compound; symmetry; method; result
ZrTiN; Cmmm; ML-r2SCAN, quasi-harmonic to first order; mean linear thermal expansion coefficient at 300 K from r2SCAN 6.0 ×10⁻⁶ K⁻¹
Sc3Ni; Pnma; ML-r2SCAN, quasi-harmonic to first order; mean linear thermal expansion coefficient at 300 K from r2SCAN 10.9 ×10⁻⁶ K⁻¹
Mg4MnO4N; No. 139; ML-r2SCAN meta-GGA; average linear thermal expansion coefficient at 300 K 10.2 ×10⁻⁶ K⁻¹
TaFeGe; No. 62; ML-r2SCAN meta-GGA; average linear thermal expansion coefficient at 300 K 8.1 ×10⁻⁶ K⁻¹
Nb5V5Ge6; No. 38; ML-r2SCAN, quasi-harmonic to first order; mean linear thermal expansion coefficient at 300 K from r2SCAN 8.2 ×10⁻⁶ K⁻¹
Y11Mn9Au4; No. 65; ML-r2SCAN, quasi-harmonic to first order; mean linear thermal expansion coefficient at 300 K from r2SCAN 13.4 ×10⁻⁶ K⁻¹
Na3P (sodium phosphide); No. 18; ML-r2SCAN+rVV10, quasi-harmonic to first order; mean linear thermal expansion coefficient at 300 K from r2SCAN 32.5 ×10⁻⁶ K⁻¹
Sc2Ta9Ti3C8; Fmm2; ML-r2SCAN, quasi-harmonic to first order; mean linear thermal expansion coefficient at 300 K from r2SCAN 5.0 ×10⁻⁶ K⁻¹
Pt3PbSn5; P4/nmm; ML-r2SCAN meta-GGA; average linear thermal expansion coefficient at 300 K 12.8 ×10⁻⁶ K⁻¹
W5Si3 (pentatungsten trisilicide); No. 140; ML-r2SCAN meta-GGA; average linear thermal expansion coefficient at 300 K 6.4 ×10⁻⁶ K⁻¹
Mn2FeS3; No. 186; ML-r2SCAN+rVV10; average linear thermal expansion coefficient at 300 K 6.1 ×10⁻⁶ K⁻¹
BaSnGe; P3m1; ML-r2SCAN meta-GGA; average linear thermal expansion coefficient at 300 K 13.1 ×10⁻⁶ K⁻¹
MgRh4In3; No. 20; ML-r2SCAN, quasi-harmonic to first order; mean linear thermal expansion coefficient at 300 K from r2SCAN 10.8 ×10⁻⁶ K⁻¹
Fe2Rh3Sn; No. 65; ML-r2SCAN, quasi-harmonic to first order; mean linear thermal expansion coefficient at 300 K from r2SCAN 10.5 ×10⁻⁶ K⁻¹
SrAu2O4; No. 88; ML-r2SCAN meta-GGA; average linear thermal expansion coefficient at 300 K 8.3 ×10⁻⁶ K⁻¹
LaY4Mo2N9; No. 2; ML-r2SCAN meta-GGA; average linear thermal expansion coefficient at 300 K 7.2 ×10⁻⁶ K⁻¹
Mn2Mo3O10; Cmc21; ML-r2SCAN, quasi-harmonic to first order; mean linear thermal expansion coefficient at 300 K from r2SCAN 6.1 ×10⁻⁶ K⁻¹
Mn3GaFeCoB; No. 216; ML-r2SCAN meta-GGA; average linear thermal expansion coefficient at 300 K 13.1 ×10⁻⁶ K⁻¹
Pt3P; I-4; ML-r2SCAN meta-GGA; average linear thermal expansion coefficient at 300 K 8.6 ×10⁻⁶ K⁻¹
Y2Ti4O11; No. 167; ML-r2SCAN, quasi-harmonic to first order; mean linear thermal expansion coefficient at 300 K from r2SCAN 8.7 ×10⁻⁶ K⁻¹
Zr2Sc5TiC2N4; Cmmm; ML-r2SCAN meta-GGA; average linear thermal expansion coefficient at 300 K 6.7 ×10⁻⁶ K⁻¹
Mg2Pd6BP; No. 2; ML-r2SCAN, quasi-harmonic to first order; mean linear thermal expansion coefficient at 300 K from r2SCAN 12.9 ×10⁻⁶ K⁻¹
Ta4Ti5; No. 137; ML-r2SCAN meta-GGA; average linear thermal expansion coefficient at 300 K 7.2 ×10⁻⁶ K⁻¹
BaLuYSn2Se; No. 59; ML-r2SCAN, quasi-harmonic to first order; mean linear thermal expansion coefficient at 300 K from r2SCAN 13.0 ×10⁻⁶ K⁻¹